Surrogate-model predictions

When Li substituting for Hf next to a Cu atom at an interstitial site in ferroelectric orthorhombic HfO2 is calculated with ML-predicted HSE06, the association energy for Li_Hf(-2) + Cu_i(+2) → Li_Hf–Cu_i(0) is 2.56 eV.